Rough figures, taken from calculations and perturbed at random.

Property: conduction-band edge of the film above that of the substrate; system: the orthorhombic SrSnO₃(010)/orthorhombic SrHfO₃(010) heterojunction; approximate r2SCAN+rVV10 with HSE06 band edges value: about -2.4 eV.
Using approximate r2SCAN+rVV10 with HSE06 band edges, we find that the conduction-band edge of the film above that of the substrate for P-4m2 Si3Ge(110) [diamond structure (100)] on P4/nmm ThOS(001) is about 0.9 eV.
For a system consisting of P-3m1 TiS2(0001) on R-3 CaPdF6(01-12), the approximate r2SCAN+rVV10 with HSE06 band edges conduction-band edge of the film above that of the substrate is about -0.31 eV.
Approximate r2SCAN+rVV10 with HSE06 band edges puts the conduction-band edge of the film above that of the substrate for Pnma SrH2(100) on Immm K2PtS2(011) at 0.78 eV.
If approximate r2SCAN+rVV10 with HSE06 band edges is used for the cubic CaF₂(110)/cubic TbNiSb(110) heterojunction (remark: 4f levels left out), the resulting conduction-band edge of the film above that of the substrate is about 2.6 eV.
For the cubic ScPdSb(110)/cubic ScPtSb(110) heterojunction, the conduction-band edge of the film above that of the substrate at the approximate r2SCAN+rVV10 with HSE06 band edges level of theory is about -0.4 eV.
Density functional theory with approximate r2SCAN+rVV10 with HSE06 band edges puts the conduction-band edge of the film above that of the substrate for Fm-3m TmN(100) on I-42m Ag2BaGeS4(001) (remark: 4f levels left out) at about 0.3 eV.
Within approximate r2SCAN+rVV10 with HSE06 band edges, the conduction-band edge of the film above that of the substrate for the rhombohedral Ba₂NF(10-14)/orthorhombic BaTiO₃(100) heterojunction comes to about 0.2 eV.
Applied to the hexagonal SrIn₂P₂(0001)/cubic PbTe(111) heterojunction, approximate r2SCAN+rVV10 with HSE06 band edges gives the conduction-band edge of the film above that of the substrate as about 0.80 eV.
Property: conduction-band edge of the film above that of the substrate; system: the tetragonal AgLaOS(001)/orthorhombic SrZrO₃(010) heterojunction; approximate r2SCAN+rVV10 with HSE06 band edges value: -1.1 eV.
With approximate r2SCAN+rVV10 with HSE06 band edges, the conduction-band edge of the film above that of the substrate for the SiO₂(100) (P4₁2₁2)/cubic AlSb(110) heterojunction is about 2.4 eV.
This section concerns the trigonal HfS₂(0001)/cubic Mg₂Ge(110) heterojunction, whose conduction-band edge of the film above that of the substrate in approximate r2SCAN+rVV10 with HSE06 band edges is -0.1 eV.
